Machine-learning estimates, not calculations

With surrogate r2SCAN+rVV10, we obtain for V₃Sb (110) (Pm3̄n) on a CuAl (001) (C2/m) substrate a work of separation of 4.2 J/m².